Estimates, from a fitted model

For each compound: ML-estimated enthalpy of formation [eV/atom]; ML-estimated volume per atom V₀ [Å³/atom]; ML-estimated coefficient of thermal conductivity [W m⁻¹ K⁻¹]; ML-estimated point of fusion [K]
CoCsCuF6 = -2.3 15.54 1.49 960
Sr3Bi2O6 = -2.3 17.66 1.58 1500
Cs2KLaBr6 = -2.2 41.7 0.53 1000
MgMn2 = 0.00 15.19 10.8 1400
Ti0.76V0.24O2 = -3.1 10.58 3.37 1900
CsPb2F5 = -2.5 19.79 0.61 910
CsPO2 = -2.2 21.3 1.53 860
RuAg3F6 = -1.4 14.04 0.88 810
CaSi2Ir4 (I4/mcm, #140) = -0.71 15.43 14.1 2000
Ca6B2C3Br3N8 = -1.3 17.30 2.87 1300
Cr2Cd2O5 = -1.9 11.57 3.77 1900
Hf2AgGe2I3O16 = -1.6 14.70 1.36 1100
La2Nd2TlTe6 = -1.6 33.5 0.69 1600
LiScF4 = -3.9 11.19 5.3 1100
Ca3IrN3 = -0.8 15.87 3.74 1600
Fe(BiS2)2 = -0.42 23.1 1.09 1100
CsRb2I3 = -1.7 49.2 0.95 860
CrAu0.48Si1.52 = -0.21 13.79 6.1 1400
Dy2PbO5 = -2.8 14.12 2.83 2100
DyCl3O6 = -0.9 16.61 1.85 570
NaBeH3 = -0.21 9.83 5.4 670
HoTl2 = -0.40 25.7 16.7 1300
K5NiSn2Cl15 = -1.6 26.9 0.77 760
B2Ru3S9 = -0.58 16.42 10.6 1200